formula  space group  case  functional  isotopically pure lattice thermal conductivity [W/(m K)]
CsBaV₂O₆F  Immm, no. 71  at a temperature of 300 K  ML-DFT-r2SCAN  1.62